* PbHfO₃/Sr₀.₅Ca₀.₅HfO₃ on a (001) YScO₃ substrate: an ML model of a dielectric-dependent hybrid + spin-orbit coupling (remark: this method failed a lab check) valence band offset (PbHfO₃ relative to Sr₀.₅Ca₀.₅HfO₃) 1.2 eV
* KTaO3/La0.5Y0.5ScO3 on SrTiO3(001): an ML model of a dielectric-dependent hybrid + spin-orbit coupling (remark: this method failed a lab check) valence band offset (KTaO₃ relative to La₀.₅Y₀.₅ScO₃) -0.2 eV